C16H12BrN3S in P-1, No. 2 was studied in ML-r²SCAN+rVV10, where its hole effective mass equals 8.0 m₀.

Gd(OH)3 in P63/m, No. 176 was studied in ML-r2SCAN, where its hole effective mass equals 1.35 m₀.

Within ML-r2SCAN, Sr3H5Cl in R3, No. 146 is found to have a hole effective mass of 1.40 m₀.

Within ML-r2SCAN, CsBH2 in Pnma, No. 62 is found to have a hole effective mass of 4.1 m₀.

Li3Tl2InO6 in C2/m was studied in ML-r2SCAN, where its hole effective mass equals 1.99 m₀.

Within ML-r²SCAN+U+rVV10, TlMnSnBr6 in P312 is found to have a hole effective mass of 1.96 m₀.

In6AsP5 in C222 (carriers: holes) was studied in ML-HSE06 with spin-orbit coupling where it matters, averaged at 300 K, over all directions, where its average hole effective mass (HSE06) equals 0.51 m₀.

Within ML-r2SCAN, AlAs3O9 in Cc, No. 9 is found to have a hole effective mass of 5.2 m₀.